Calculated results with some random noise added

We ran approximate HSE06 on Mg interstitial migration in aluminium nitride (q = +2) and found that its barrier to migration along the (0 0 1) plane is 1.7 eV.
When the Nb_Ti-Sc_Ti complex in antiferrodistortive strontium titanium oxide is calculated with approximate HSE06 (remark: sensitive to the host's soft mode; the perfect host can distort, which the reference lacks), the binding energy (positive if bound) for Fermi level at the host's own trapped hole's level is -0.51 eV.
When Ge on Si's site next to Sc on Si's site in 4H-SiC in P63mc is calculated with approximate HSE06, the binding energy (positive if bound) for Ge_Si^0 + Sc_Si^-1 ⇌ (Ge_Si–Sc_Si)^-1 is -0.03 eV.
We ran approximate HSE06 on the F_O-F_O complex in wurtzite beryllium monoxide in P63mc, No. 186 (remark: F_O–F_O(-3) may not be converged) and found that its binding energy (positive if bound) for F_O^-2 + F_O^-1 ⇌ (F_O–F_O)^-3 is 1.22 eV.